Machine-learning estimates for real and hypothetical materials.

* Al$_{2}$Te$_{2}$S (Imm2): ML-r²SCAN+rVV10 largest phonon DOS gap 95 cm⁻¹